| Crystal | Space group | Method | Result |
|---|---|---|---|
| orthorhombic Ca4 I16 Mg3 Sr1 | C222 | ML-r2SCAN+rVV10 | hole eff. mass 2.08 m₀ |
| SrAg2SiSeS3 | Cm | ML-DFT-r2SCAN | hole eff. mass 0.48 m₀ |
| orthorhombic O2 Rb2 Se1 Sn1 | Cmcm | ML-r2SCAN+rVV10, averaged at 300 K | direction-averaged hole mass 1.82 m₀ |
| monoclinic Hg4 Ir1 O28 Pb3 Ti8 | C2 | ML-DFT-r2SCAN | hole eff. mass 7.9 m₀ |
| trigonal C3H9N9O | P3 | ML-r2SCAN+rVV10 | hole eff. mass 12.5 m₀ |
| triclinic O10 Pb9 | P-1 | ML-r2SCAN+U | hole eff. mass 2.24 m₀ |
| triclinic Ba2 O12 Sr2 Ta2 W1 | P-1 | ML-DFT-r2SCAN | hole eff. mass 4.7 m₀ |
| triclinic Cu3 F24 Hg2 Mn7 | P-1 | ML-r2SCAN+U | hole eff. mass 9.7 m₀ |
| tetragonal Ca2 Cl7 Cs3 | I4/mmm | ML-r2SCAN+rVV10 | hole eff. mass 6.2 m₀ |
| tetragonal S4 Tl4 V1 | P42/nmc | ML-r2SCAN+rVV10 | hole eff. mass 2.86 m₀ |
| orthorhombic Lu2 O4 Zn1 | C222 | ML-DFT-r2SCAN | hole eff. mass 2.12 m₀ |
| RbCu2ICl2 | P21/m | ML-r2SCAN+rVV10 | hole eff. mass 5.2 m₀ |
| triclinic Cd3Nb(H2PO3)8·4H2O | P1 | ML-r2SCAN+rVV10 | hole eff. mass 23.3 m₀ |
| monoclinic Dy2 Hf1 Mg1 O6 | C2 | ML-DFT-r2SCAN | hole eff. mass 3.7 m₀ |
| monoclinic Bi1 I10 O30 Rb4 Y1 | C2 | ML-DFT-r2SCAN | hole eff. mass 8.5 m₀ |
| orthorhombic Cl1 Ge2 O8 Y3 | Pmm2 | ML-DFT-r2SCAN | hole eff. mass 3.5 m₀ |
| rhombohedral Fe1 Ni1 O12 P3 Zr1 | R3c | ML-r2SCAN+U | hole eff. mass 3.22 m₀ |
| trigonal Cr1 O8 Rb1 S2 | P-3 | ML-r2SCAN+U | hole eff. mass 11.4 m₀ |
| rhombohedral Bi1 Mg4 Mn4 O24 Ti7 | R-3 | ML-DFT-r2SCAN | hole eff. mass 22.0 m₀ |
| monoclinic Sb4 Si2 Sr3 | C2/c | ML-r2SCAN+rVV10 | hole eff. mass 0.59 m₀ |
| monoclinic Cl3 Cs4 Pr3 Rb2 Te6 | P21/c | ML-r2SCAN+rVV10, without spin-orbit coupling, averaged at 300 K, over all directions | direction-averaged hole mass 0.95 m₀ |
| triclinic B1 N2 O6 P3 | P1 | ML-DFT-r2SCAN | hole eff. mass 4.8 m₀ |
| triclinic C12H11CdCl2N5O3 | P-1 | ML-r2SCAN+rVV10 | hole eff. mass 7.1 m₀ |
| monoclinic Ge2 Li1 Se4 Y1 | Cm | ML-DFT-r2SCAN | hole eff. mass 0.39 m₀ |